Machine-learning estimates for real and hypothetical materials

| formula | method | remark | result |
|---|---|---|---|
| 4H-SiC–amorphous Si$_{0.6}$Tb$_{0.4}$O$_{1.8}$ interface | ML-r2SCAN with hybrid band edges | a learned potential made the glass; this method failed a lab check; 4f levels left out | CBO (Si$_{0.6}$Tb$_{0.4}$O$_{1.8}$ relative to 4H-SiC) 1.86 eV |
| single-layer MoTe$_2$–amorphous Zr$_2$Ta$_2$O$_9$ interface | ML-r2SCAN with hybrid band edges | a learned potential made the glass; this method failed a lab check | CBO (Zr$_2$Ta$_2$O$_9$ relative to MoTe$_2$) 0.83 eV |
| single-layer MoSe$_2$–amorphous Al$_{0.9}$Nb$_{0.1}$O$_{1.6}$ interface | ML-r2SCAN with hybrid band edges | a learned potential made the glass; this method failed a lab check | CBO (Al$_{0.9}$Nb$_{0.1}$O$_{1.6}$ relative to MoSe$_2$) 1.41 eV |
| amorphous In1O1.29N0.14 on 4H-SiC | ML-r2SCAN with hybrid band edges | a learned potential made the glass; this method failed a lab check | CBO (In$_1$O$_{1.29}$N$_{0.14}$ relative to 4H-SiC) -1.85 eV |
| amorphous In0.9Y0.1O1.09N0.27 on 4H-SiC | ML-r2SCAN with hybrid band edges | a learned potential made the glass; this method failed a lab check | CBO (In$_{0.9}$Y$_{0.1}$O$_{1.09}$N$_{0.27}$ relative to 4H-SiC) -1.85 eV |
| 4H-SiC–amorphous Si$_{0.9}$Al$_{0.1}$O$_{0.43}$N$_{1.01}$ interface | ML-r2SCAN with hybrid band edges | a learned potential made the glass; this method failed a lab check | CBO (Si$_{0.9}$Al$_{0.1}$O$_{0.43}$N$_{1.01}$ relative to 4H-SiC) 1.76 eV |
| single-layer MoS$_2$–amorphous SrSiO$_3$ interface | ML-r2SCAN with hybrid band edges | a learned potential made the glass; this method failed a lab check | CBO (SrSiO$_3$ relative to MoS$_2$) 3.52 eV |
| InAs–amorphous Ga$_2$Ba$_2$O$_5$ interface | ML-r2SCAN with hybrid band edges | a learned potential made the glass; this method failed a lab check | CBO (Ga$_2$Ba$_2$O$_5$ relative to InAs) 2.55 eV |
| amorphous In0.8Ti0.2O1.6 on 4H-SiC | ML-r2SCAN with hybrid band edges | a learned potential made the glass; this method failed a lab check | CBO (In$_{0.8}$Ti$_{0.2}$O$_{1.6}$ relative to 4H-SiC) -1.85 eV |
| amorphous Sr0.8Si0.2O1.2 on 4H-SiC | ML-r2SCAN with hybrid band edges | a learned potential made the glass; this method failed a lab check | CBO (Sr$_{0.8}$Si$_{0.2}$O$_{1.2}$ relative to 4H-SiC) 0.13 eV |
| Ga$_2$AsP–amorphous Ba$_{0.6}$Ta$_{0.4}$O$_{1.6}$ interface | ML-r2SCAN with hybrid band edges | a learned potential made the glass; this method failed a lab check | CBO (Ba$_{0.6}$Ta$_{0.4}$O$_{1.6}$ relative to Ga$_2$AsP) 1.46 eV |
| amorphous La0.8Lu0.2O1.09N0.27 on GaN | ML-r2SCAN with hybrid band edges | a learned potential made the glass; this method failed a lab check | CBO (La$_{0.8}$Lu$_{0.2}$O$_{1.09}$N$_{0.27}$ relative to GaN) 0.89 eV |
| Ga$_2$AsP–amorphous Si$_x$Hf$_{1-x}$O$_2$ (x = 0.6) interface | ML-r2SCAN with hybrid band edges | a learned potential made the glass; this method failed a lab check | CBO (Si$_{0.6}$Hf$_{0.4}$O$_2$ relative to Ga$_2$AsP) 2.70 eV |
| Si–amorphous Al$_{0.5}$Ge$_{0.5}$O$_{0.7}$N$_{0.7}$ interface | ML-r2SCAN with hybrid band edges | a learned potential made the glass; this method failed a lab check | CBO (Al$_{0.5}$Ge$_{0.5}$O$_{0.7}$N$_{0.7}$ relative to Si) 0.57 eV |
| single-layer MoS$_2$–amorphous Ta$_{0.8}$Hf$_{0.2}$O$_{2.4}$ interface | ML-r2SCAN with hybrid band edges | a learned potential made the glass; this method failed a lab check | CBO (Ta$_{0.8}$Hf$_{0.2}$O$_{2.4}$ relative to MoS$_2$) 1.28 eV |
| amorphous Ta0.6Rh0.4O2.1 on GaN | ML-r2SCAN with hybrid band edges | a learned potential made the glass; this method failed a lab check | CBO (Ta$_{0.6}$Rh$_{0.4}$O$_{2.1}$ relative to GaN) 0.96 eV |
| GaN–amorphous BaGeO$_3$ interface | ML-r2SCAN with hybrid band edges | a learned potential made the glass; this method failed a lab check | CBO (BaGeO$_3$ relative to GaN) 1.32 eV |
| single-layer MoS$_2$–amorphous Ga$_{0.9}$Be$_{0.1}$O$_{1.45}$ interface | ML-r2SCAN with hybrid band edges | a learned potential made the glass; this method failed a lab check | CBO (Ga$_{0.9}$Be$_{0.1}$O$_{1.45}$ relative to MoS$_2$) 0.38 eV |
| GaN–amorphous Al$_{0.8}$B$_{0.2}$O$_{1.29}$N$_{0.14}$ interface | ML-r2SCAN with hybrid band edges | a learned potential made the glass; this method failed a lab check | CBO (Al$_{0.8}$B$_{0.2}$O$_{1.29}$N$_{0.14}$ relative to GaN) 2.89 eV |
| GaN–amorphous In$_{0.9}$Ga$_{0.1}$O$_{1.5}$ interface | ML-r2SCAN with hybrid band edges | a learned potential made the glass; this method failed a lab check | CBO (In$_{0.9}$Ga$_{0.1}$O$_{1.5}$ relative to GaN) -1.54 eV |
| 4H-SiC–amorphous Mg$_{0.7}$B$_{0.3}$O$_{1.15}$ interface | ML-r2SCAN with hybrid band edges | a learned potential made the glass; this method failed a lab check | CBO (Mg$_{0.7}$B$_{0.3}$O$_{1.15}$ relative to 4H-SiC) 0.83 eV |
| InGaP$_2$–amorphous Si$_{0.9}$Al$_{0.1}$O$_{1.95}$ interface | ML-r2SCAN with hybrid band edges | a learned potential made the glass; this method failed a lab check | CBO (Si$_{0.9}$Al$_{0.1}$O$_{1.95}$ relative to InGaP$_2$) 3.87 eV |
| single-layer MoSe$_2$–amorphous Si$_x$Sn$_{1-x}$O$_2$ (x = 0.6) interface | ML-r2SCAN with hybrid band edges | a learned potential made the glass; this method failed a lab check | CBO (Si$_{0.6}$Sn$_{0.4}$O$_2$ relative to MoSe$_2$) -0.02 eV |
| amorphous Al0.7Sc0.3O1.5 on InSb | ML-r2SCAN with hybrid band edges | a learned potential made the glass; this method failed a lab check | CBO (Al$_{0.7}$Sc$_{0.3}$O$_{1.5}$ relative to InSb) 3.48 eV |